crystal	space group	method	predicted energy band gap [eV]
Y2Ni2GaAl	P31m	ML-r2SCAN	0.00